Calculated results with some random noise added

4H-silicon carbide, Sc–B complex (Sc_{Si}–B_{Si}) | approximate DFT-HSE06 (remark: at or just beyond a band edge in HSE06) | ε(1+/0) − Ev -0.26 eV
baddeleyite-type hafnia, vacancy–F complex (V_{O}–F_{O}) | approximate DFT-HSE06 | pair binding energy (> 0 is attractive) for F_{O}^{×} + V_{O}′′ -> (F_{O}-V_{O})′′ 0.08 eV
monoclinic gallium(III) oxide, vacancy–F complex (V_{O}–F_{O}) | approximate DFT-HSE06 | pair binding energy (> 0 is attractive) for F_{O}^{•} + V_{O}^{×} -> (F_{O}-V_{O})^{•} 0.56 eV
gallium nitride, H–vacancy complex (H_{i}–V_{Ga}) | approximate DFT-HSE06 | ε(1-/2-) − Ev 1.82 eV
germanium, In–B complex (In_{Ge}–B_{Ge}) | approximate DFT-HSE06 | pair binding energy (> 0 is attractive) for neutral pair from neutral constituents -0.14 eV
HZO in #7, Y–La complex (Y_{Hf}–La_{Hf}), an ordered alloy | approximate DFT-HSE06 | Ec − ε(0/2-) 4.34 eV
cubic yttria, vacancy–F complex (V_{O}–F_{O}) | approximate DFT-HSE06 | pair binding energy (> 0 is attractive) for F_{O}′ + V_{O}′ -> (F_{O}-V_{O})′′ -0.05 eV
diamond (carbon), H–Ge complex (H_{i}–Ge_{C}) | approximate DFT-HSE06 | pair binding energy (> 0 is attractive) for Ge_{C}^{×} + H_{i}′ -> (Ge_{C}-H_{i})′ -0.51 eV
antiferrodistortive STO, Sc–Mg complex (Sc_{Ti}–Mg_{Ti}) | approximate DFT-HSE06 (remark: sensitive to the host's soft mode; the perfect host can distort, which the reference lacks; Mg_Ti–Sc_Ti(0) has rearranged away from the named sites; the host may rearrange around Mg_Ti–Sc_Ti(0); the host may rearrange around Mg_Ti(0)) | pair binding energy (> 0 is attractive) for Mg_{Ti}^{×} + Sc_{Ti}′ + h⁺ -> (Mg_{Ti}-Sc_{Ti})^{×} -0.16 eV
aluminum nitride, Y–C complex (Y_{Al}–C_{N}) | approximate DFT-HSE06 | ε(3+/0) − Ev 0.78 eV
silicon, Cl–Bi complex (Cl_{i}–Bi_{Si}) | approximate DFT-HSE06 | pair binding energy (> 0 is attractive) for neutral pair from neutral constituents 0.1 eV
monoclinic ZrO2 in P21/c, Mg on Zr's site next to interstitial F | approximate DFT-HSE06 (remark: Mg_Zr–F_i(-1) can rearrange into a lower defect; Mg_Zr–F_i can rearrange into a lower defect) | ε(1-/3-) − Ev 2.44 eV